Learned estimates of DFT results for real and hypothetical materials (not simulated directly):

cubic SrTiO3(110)/cubic InP(100), lattice match 2 was studied in ML-r2SCAN+rVV10 (remark: this method failed a lab check), where its W_sep equals 0.87 J/m2. Within ML-r2SCAN+rVV10, hexagonal Er(0001)/cubic CoAl2O4(110) (remark: this method failed a lab check) is found to have a W_sep of 2.97 J/m2. R-3m PdCoO2(0001) on P63mc ZnS(10-10) [4H polytype] was studied in ML-r2SCAN+rVV10 (remark: this method failed a lab check), where its W_sep equals 2.30 J/m2. Within ML-r2SCAN+rVV10, Fm-3m ZrC(100) on I41md TaAs(001) (remark: this method failed a lab check) is found to have a W_sep of 3.54 J/m2.